{"formula": "MnBaH9", "sg": "No. 194", "xc": "ML-DFT (r2SCAN)", "me* (∥ ab) [m_e]": 1.74}
{"formula": "PtMg3Sc4", "sg": "No. 123", "xc": "ML-DFT (r2SCAN)", "L*": 77.6}
{"formula": "PaScMn2Te4", "sg": "No. 10", "xc": "ML-r2SCAN+rVV10", "DOS at EF with SOC [per eV per atom]": 0.465}
{"formula": "MgHfY4Te7", "sg": "No. 8", "xc": "ML-r2SCAN+rVV10", "calculated density [g/cc]": 6.32}